Machine-learning estimates, not calculations

With ML-estimated hybrid DFT (HSE06), we obtain for the Cl–Nb complex (Cl_i–Nb_Ga) in GaN (remark: shallow levels aren't counted) an ε(−1/0) − Ev of 3.04 eV.
With estimated hybrid DFT (HSE06), we obtain for Cu on C's site next to interstitial N in 4H-SiC (P63mc) (remark: shallow levels aren't counted) an ε(−2/−1) − Ev of 2.36 eV.